InCu2Ni is associated with an ML-estimated tensile modulus of 120 GPa.
Li4Pr4Ge9 is associated with an ML-estimated tensile modulus of 92 GPa.
Sc0.63Yb1.37Si2O7 is associated with an ML-estimated tensile modulus of 199 GPa.
Al5Cu4Pt is associated with an ML-estimated tensile modulus of 159 GPa.